LiH2TeO4 in Pna21, at 300 K
functional: ML-r2SCAN
anharmonic linewidth/frequency (heat-capacity-weighted, %): 4.35

Sr2ZnSi2Sn3O12 in Cm, at 300 K
functional: ML-r2SCAN
anharmonic linewidth/frequency (heat-capacity-weighted, %): 3.53

CrSm2O6 in C2/c, evaluated at temperature T = 300 K
functional: ML-r2SCAN
anharmonic linewidth/frequency (heat-capacity-weighted, %): 3.49

SrGaAsS4 in Pnma, at 300 K
functional: ML-r²SCAN+rVV10
anharmonic linewidth/frequency (heat-capacity-weighted, %): 2.21

Ba2SiAg6Se7 in P-1, evaluated at temperature T = 300 K
functional: ML-r2SCAN
anharmonic linewidth/frequency (heat-capacity-weighted, %): 7.90

LiS2 in C2/c, at 300 K
functional: ML-r2SCAN
anharmonic linewidth/frequency (heat-capacity-weighted, %): 6.05

In2CaSr2P4 in C2/m, evaluated at temperature T = 300 K
functional: ML-r²SCAN+rVV10
anharmonic linewidth/frequency (heat-capacity-weighted, %): 2.61

SrGaCrO4 in P42/nmc, at 300 K
functional: ML-r²SCAN+U
anharmonic linewidth/frequency (heat-capacity-weighted, %): 2.02

RbAuS in Cmcm, at 300 K
functional: ML-r²SCAN+rVV10
anharmonic linewidth/frequency (heat-capacity-weighted, %): 3.95

TiK2F6 in Pmmn, evaluated at temperature T = 300 K
functional: ML-r2SCAN
anharmonic linewidth/frequency (heat-capacity-weighted, %): 7.90

CoDy3O6 in Cmc2_1, evaluated at temperature T = 300 K
functional: ML-r²SCAN+U
anharmonic linewidth/frequency (heat-capacity-weighted, %): 2.34

Ca2SnTiO6 in P4/mmm, at 300 K
functional: ML-r²SCAN+U
anharmonic linewidth/frequency (heat-capacity-weighted, %): 6.25

CrTe2O5 in Pbcn, evaluated at temperature T = 300 K
functional: ML-r²SCAN+U
anharmonic linewidth/frequency (heat-capacity-weighted, %): 2.02

C4H9ClO2S in P2_1/c, evaluated at temperature T = 300 K
functional: ML-r2SCAN
anharmonic linewidth/frequency (heat-capacity-weighted, %): 6.10

TcGeSb2O8 in C2/c, at 300 K
functional: ML-r²SCAN+U
anharmonic linewidth/frequency (heat-capacity-weighted, %): 1.79

CsCuHfS3 in Pnma, at 300 K
functional: ML-r2SCAN
anharmonic linewidth/frequency (heat-capacity-weighted, %): 2.66